Task: estimate the ML-DFT (r2SCAN) result for IrRe/HfO₂ (remark: a learned potential made the glass; this method failed a lab check).
Answer: eWF 4.5 eV

Task: estimate the ML-DFT (r2SCAN) result for crystalline MoZrN₂/HfSiO₄ (remark: a learned potential made the glass; this method failed a lab check).
Answer: eWF 3.8 eV

Task: estimate the ML-DFT (r2SCAN) result for largely disordered TaY/Al₂O₃ (remark: a learned potential made the glass; this method failed a lab check).
Answer: eWF 3.3 eV

Q: What does ML-DFT (r2SCAN) give for crystalline W3CuC4 on amorphous Al2O3 with 4.5 O/nm² between them (remark: a learned potential made the glass; this method failed a lab check)?
A: The eWF is 4.6 eV.